Task: estimate the ML-HSE06 result for Li2Mg30Zn8O39 (Pmm2).
Answer: estimated band gap 4.39 eV

Q: What does ML-r2SCAN give for tetragonal CuPt2Pd3 (P4/mmm, no. 123)?
A: The ωp is 6.08 eV.

Q: What does ML-r2SCAN give for a monoclinic Pr3Ge2O(310) slab (C2/m, no. 12)?
A: The r²SCAN ΔE_ads(H) is -0.72 eV.

Task: estimate the ML-r2SCAN result for trigonal In2AgCa6 (P-3m1, no. 164).
Answer: G 16.8 GPa